Machine-learning estimates, not calculations

{"formula": "I41/amd WB(001) on Pm-3m ZrRu(110)", "xc": "surrogate r²SCAN+rVV10", "work of separation W_sep [J/m^2]": 4.8}
{"formula": "Pm-3m AuZn(110) on Fm-3m NaI(100)", "xc": "surrogate r²SCAN+rVV10", "remark": "this method failed a lab check: work of separation", "work of separation W_sep [J/m^2]": 0.41}